Estimated by a model fitted to DFT

[ML-HSE06] monoclinic HfO₂, W_{Hf}–B_{Hf} pair: binding energy (positive if they attract) (Fermi level at the conduction band's bottom) = -0.38 eV
[ML-predicted HSE06] 4H-SiC, Mn incorporated on the C sublattice adjacent to S incorporated on the C sublattice (remark: shallow levels aren't counted): transition level above valence band (0/-1) = 3.03 eV
[ML-HSE06] corundum (Al₂O₃), Cuᵢ–Ti_{Al} pair: binding energy (positive if they attract) (Ti_Al(+1) + Cu_i(+2) → Ti_Al–Cu_i(+3)) = -0.78 eV
[ML-HSE06] m-ZrO₂, Mnᵢ–In_{Zr} pair (remark: shallow levels aren't counted): transition level above valence band (0/-1) = 3.73 eV
[ML-HSE06] Si-I, vanadium in an interstitial position neighboring a monovacancy: binding energy (positive if they attract) (v_Si(-1) + vanadium_i(0) → v_Si–vanadium_i(-1)) = 3.01 eV
[ML-estimated HSE06] wurtzite GaN, Ca_{Ga}–C_{N} pair (remark: shallow levels aren't counted): transition level above valence band (+4/+2) = 0.62 eV